Rough figures, taken from calculations and perturbed at random

approximate HSE06 predicts that the nearest-neighbour pair of the Si-on-Al substitution and Ca occupying one Al site in wurtzite AlN (P63mc) has a +1/0 thermodynamic level (from VBM) of 0.82 eV. approximate HSE06 predicts that the N_O substitutional defect in the first coordination shell of W at a site normally held by Hf in Hf0.5Zr0.5O2 in hafnia's polar orthorhombic form, with Hf and Zr in alternate (001) planes (remark: a level of N_O–W_Hf may be missing) has a +1/0 level, VBM-referenced of 3.23 eV. approximate HSE06 predicts that P on C's site next to interstitial F in 4H-SiC (remark: P_C–F_i(+2) is lower with its parts further apart) has a transition level above valence band (+2/0) of 0.21 eV. approximate HSE06 predicts that Ge on Zr's site next to Nb on Zr's site in monoclinic ZrO2 has a binding energy (positive if they attract) (Ge_Zr(-2) + Nb_Zr(-1) → Ge_Zr–Nb_Zr(-3)) of -0.52 eV.